## tetragonal Tb2BiS2 (space group I4/mmm)
ML-r2SCAN results
bulk over shear modulus: 2.0